Estimates for ideal, clean interfaces

compound  functional  remark  result
orthorhombic NiB(010)/orthorhombic Cu3Sn(001)  estimated r²SCAN+rVV10  -  work per unit area to separate the interface into two free surfaces 2.2 J m-2
cubic YRh2(111)/hexagonal Ho(10-10)  estimated r²SCAN+rVV10  -  work per unit area to separate the interface into two free surfaces 3.61 J m-2
Sc(0001) on WSi2(110) (molybdenum disilicide structure)  estimated r²SCAN+rVV10  this method has passed no lab check, and failed one on pairs that react  reversible work per unit area to separate the interface into two free surfaces 3.73 J m-2
tetragonal AgGaSe2(101)/tetragonal Cu2HgSiTe4(001)  estimated r²SCAN+rVV10  -  work per unit area to separate the interface into two free surfaces 0.46 J m-2